Surrogate-model predictions

ML-predicted r2SCAN+rVV10 run on PrHg(111) deposited on CdTe(111)B (remark: this method failed a lab check: work of separation) finished: ideal work of separation (W_sep) = 1.77 J/m²
ML-predicted r2SCAN+rVV10 run on K2PdCl4(001) deposited on AlF3(01-12) finished: ideal work of separation (W_sep) = 0.17 J/m²
ML-predicted r2SCAN+rVV10 run on TaRu(101) deposited on KNdS2(10-14) (remark: this method failed a lab check: work of separation) finished: ideal work of separation (W_sep) = 1.35 J/m²
ML-predicted r2SCAN+rVV10 run on HoHg(111) deposited on SnTe(111) (remark: this method failed a lab check: work of separation) finished: ideal work of separation (W_sep) = 2.16 J/m²
ML-predicted r2SCAN+rVV10 run on NbSi2(0001) deposited on WP2(010) finished: ideal work of separation (W_sep) = 2.11 J/m²
ML-predicted r2SCAN+rVV10 run on TiW(110) [bcc (110)] deposited on CdTe(110) (remark: this method failed a lab check: work of separation) finished: ideal work of separation (W_sep) = 2.01 J/m²
ML-predicted r2SCAN+rVV10 run on Pnma YCuS2(001) on R-3m KYS2(0001) finished: ideal work of separation (W_sep) = 0.62 J/m²
ML-predicted r2SCAN+rVV10 run on Pd2Si(10-10) deposited on YH2(110) finished: ideal work of separation (W_sep) = 2.09 J/m²
ML-predicted r2SCAN+rVV10 run on GaSb(110) deposited on K3Bi(10-10) finished: ideal work of separation (W_sep) = 0.39 J/m²
ML-predicted r2SCAN+rVV10 run on Bi(0001) on RhSi(001) (FeSi structure) (remark: this method has passed no lab check, and failed one on pairs that react) finished: separation work = 0.97 J/m²
ML-predicted r2SCAN+rVV10 run on Ti2O3(0001) deposited on WSi2(101) finished: ideal work of separation (W_sep) = 2.3 J/m²
ML-predicted r2SCAN+rVV10 run on KPrO2(10-14) deposited on BaO2(001) finished: ideal work of separation (W_sep) = 0.98 J/m²
ML-predicted r2SCAN+rVV10 run on Mo2B(101) deposited on CoSi(100) finished: ideal work of separation (W_sep) = 4.39 J/m²
ML-predicted r2SCAN+rVV10 run on TiSe(10-10) deposited on PbBrF(001) (remark: this method failed a lab check: work of separation) finished: ideal work of separation (W_sep) = 0.19 J/m²
ML-predicted r2SCAN+rVV10 run on hexagonal NbN(10-11) deposited on TiC(100) finished: ideal work of separation (W_sep) = 3.21 J/m²
ML-predicted r2SCAN+rVV10 run on TiN(100) deposited on Ti2N(110) finished: ideal work of separation (W_sep) = 3.46 J/m²
ML-predicted r2SCAN+rVV10 run on Pt5Se4(001) deposited on Sc2Si2O7(010) (remark: this method failed a lab check: work of separation) finished: ideal work of separation (W_sep) = 0.65 J/m²
ML-predicted r2SCAN+rVV10 run on Ta5N6(0001) deposited on ScB2(10-11) finished: ideal work of separation (W_sep) = 3.03 J/m²
ML-predicted r2SCAN+rVV10 run on I4/mcm W2B(211) on Cmcm YGe3(001) finished: ideal work of separation (W_sep) = 3.26 J/m²
ML-predicted r2SCAN+rVV10 run on TiB(101)–V(110) interface (remark: this method has passed no lab check, and failed one on pairs that react) finished: separation work = 5.06 J/m²
ML-predicted r2SCAN+rVV10 run on Si2N2O(110)–Ir(001) interface (remark: this method failed its lab check) finished: separation work = 2.32 J/m²
ML-predicted r2SCAN+rVV10 run on Ag3Sn(100) deposited on InGaAs2(100) [zincblende (110)] (remark: this method failed a lab check: work of separation) finished: ideal work of separation (W_sep) = 0.97 J/m²
ML-predicted r2SCAN+rVV10 run on CsS(011) deposited on BaAgSb(0001) finished: ideal work of separation (W_sep) = 0.61 J/m²
ML-predicted r2SCAN+rVV10 run on Y2C3(110) deposited on MnPt(001) finished: ideal work of separation (W_sep) = 2.37 J/m²